Estimated by a model fitted to DFT

Calculations on Lu (101̄1) deposited on trigonal Pr₂O₃ (0001) with ML-r²SCAN+rVV10 (remark: this method failed a lab check: work of separation) yield a work of separation of 1.9 J/m².
Calculations on P63/mmc Re(0001) on P63/mmc Hf2S(0001) with ML-r²SCAN+rVV10 yield a work of separation of 4.91 J/m².
With ML-r²SCAN+rVV10, we obtain for HgCdO₂ (100) deposited on SrTe (100) a work of separation of 0.97 J/m².
With ML-r²SCAN+rVV10, we obtain for MoGe₂ (001) deposited on Fe₃C (110) a work of separation of 3.44 J/m².